Source of all values: a machine-learned model estimating the named method's output, not calculations or measurements. Some random noise has been added.

The binding energy of the complex (neutral pair from neutral constituents, isolated defects minus complex) obtained with ML-estimated DFT-HSE06 for the Cr_i–Ni_i center in zinc-blende Si0.5Ge0.5 (F-43m, cubic, ordered alloy phase) is 0.92 eV.
We consider the vacancy-centred Zn4V cluster in diamond-cubic Ge after capturing one gold atom in an interstitial position, for which the ML-estimated DFT-HSE06 attachment energy (one extra neutral interstitial joining a neutral cluster, positive if bound) is 4.22 eV.
The ML-estimated DFT-HSE06 functional places the association energy for neutral pair from neutral constituents (positive if bound) for a nearest-neighbor Nb_i–Cr_i pair in diamond cubic Si (Fd-3m) at 1.0 eV.
We consider the defect in diamond cubic Si (No. 227) made by adding the Ni_i defect to a vacancy whose nearest neighbours include three Ga (remark: all defects neutral), for which the ML-estimated DFT-HSE06 incremental interstitial binding energy is 1.9 eV.
For a system consisting of the complex formed when an interstitial hafnium atom joins a monovacancy with two Mg substituted in its first shell in Si-I, the ML-estimated DFT-HSE06 trap binding energy (last interstitial only, all species neutral, positive if trapped) is 1.97 eV.
The pair binding energy (neutral pair from neutral constituents, energy cost of separating the pair) obtained with ML-estimated DFT-HSE06 for an O interstitial complexed with a substitutional Li impurity at the Ge site in zinc-blende SiGe (ordered alloy structure) is 2.68 eV.
The value we adopt for the ML-estimated DFT-HSE06 total cluster binding energy of the dopant-decorated vacancy BeSb3V in Si-I (remark: all defects neutral) is 6.6 eV.
